Surrogate-model predictions

Task: estimate the ML-estimated r2SCAN+rVV10 result for orthorhombic HfSi(001)/rhombohedral Bi(011̄2).
Answer: interface separation energy 1.44 J m⁻²

Task: estimate the ML-estimated r2SCAN+rVV10 result for Fm-3m Cs2SnCl6(110) on P4/nmm LaOF(100).
Answer: interface separation energy 0.26 J m⁻²

Task: estimate the ML-estimated r2SCAN+rVV10 result for cubic SrMg(111)/hexagonal La(0001).
Answer: interface separation energy 1.45 J m⁻²

Q: What does ML-estimated r2SCAN+rVV10 give for cubic LaPb₃(111)/tetragonal KN₃(100) (remark: this method failed a lab check: work of separation)?
A: The interface separation energy is 0.58 J m⁻².